ML-r²SCAN gives GdOF (gadolinium oxyfluoride) (P4/nmm, No. 129) (evaluated at temperature T = 300 K) an isotopically pure lattice thermal conductivity of 6.1 W m-1 K-1.